{"compound": "amorphous Se-Sb-Mg (33 at.% Sb and 15 at.% Mg, balance Se)", "method": "ML-r2SCAN+rVV10", "remark": "a learned potential made the glass", "density [g/cm³]": 4.94}
{"compound": "monoclinic AlBiO4", "space_group": "C2/c, no. 15", "method": "ML-DFT-r2SCAN", "hole mass [m_e]": 3.3}
{"compound": "TiTe/Ge(111)", "method": "ML-r2SCAN with HSE06 band edges", "remark": "this method failed a lab check", "electron barrier [eV]": 0.50}
{"compound": "triclinic H28C21N4O9", "space_group": "P-1, no. 2", "method": "ML-r2SCAN and r2SCAN+rVV10", "static dielectric constant": 4.23}
{"compound": "rhombohedral BeInGaO4", "space_group": "R3m, no. 160", "method": "ML-r2SCANh", "static dielectric constant": 10.1}
{"compound": "orthorhombic Ag2HgSnS4", "space_group": "Pmn21, no. 31", "system": "(110) facet, from the bulk band edges", "method": "ML-r2SCAN+rVV10", "ionization energy [eV]": 5.61}
{"compound": "tetragonal TiRu4Sn3", "space_group": "I4/mmm, no. 139", "system": "(105) facet", "method": "ML-DFT-r2SCAN", "surface energy [J/m²]": 1.72}
{"compound": "KNdTe2(0001) with an Au(110) overlayer, fit 2", "method": "ML-r2SCAN+rVV10 with HSE06 band edges", "remark": "this method failed a lab check; 4f levels left out", "electron barrier [eV]": 1.72}